# A fitted model's guesses for known or invented materials (not simulated directly)

Dy7TeBrO13 in P-1 | ML-HSE06 (remark: 4f levels left out) | estimated energy gap 4.25 eV
K2BaWO2(PO4)2 in P41212, no. 92 | ML-HSE06 | estimated energy gap 4.95 eV
Bi2NiRuO8 in Cmmm | ML-HSE06 | estimated energy gap 0.05 eV
Ba3PuRe2N8 in P-3m1, no. 164 | ML-HSE06 | estimated energy gap 2.00 eV
Ba3Ca6Mg4Si6B2O28 in P-1, no. 2 | ML-HSE06 | estimated energy gap 6.76 eV
MgPrO(PO4) in Ccc2 | ML-HSE06 (remark: 4f levels left out) | estimated energy gap 6.23 eV
VN2O7 in C2/m, no. 12 | ML-HSE06 | estimated energy gap 3.25 eV
Ca15Co16TiS32 in P-4, no. 81 | ML-HSE06 | estimated energy gap 1.65 eV
ordered K1.5Rb0.5LaCeTe4 in Pmc21, no. 26 | ML-HSE06 | estimated energy gap 2.30 eV
CeZr6Sn16NbSe48 in P3, no. 143 | ML-HSE06 | estimated energy gap 0.75 eV
Tl8PbCd3Zn12Ga8S32 in P1, no. 1 | ML-HSEsol | estimated energy gap 2.37 eV
lanthanum cobalt phosphide oxide (LaCoPO) in P4/nmm, no. 129 | ML-HSE06 | estimated energy gap 0.00 eV
NiGe5Se in P4/mmm, no. 123 | ML-HSE06 | estimated energy gap 0.00 eV
Mg(NO2)F3 in P21, no. 4 | ML-HSE06 | estimated energy gap 5.19 eV
Zr4Ge6N12Te in I-43m, no. 217 | ML-GW (G₀W₀@r2SCAN) | estimated energy gap 2.72 eV
Ag2CdGeTe2S2 in C2, no. 5 | ML-GW (G₀W₀@r2SCAN) | estimated energy gap 1.09 eV